ML estimates for known or invented materials:

Within ML-r2SCAN, tetragonal Ca$_{5}$Ge$_{2}$Sb(1 1 2) surface in I4/mcm is found to have an adsorption energy of H by r2SCAN of -0.8 eV.